Estimates from a network trained on simulations for known or invented materials (not calculations)

When monoclinic Pd-Ag-Zn compound Pd3AgZn (space group No. 12) is calculated with ML-r²SCAN, the ε2^inter(0.75 eV) is 34.

We ran ML-r²SCAN on Li3Cd2OsO6 (space group C2/m) and found that its electron DOS effective mass is 4 m_e.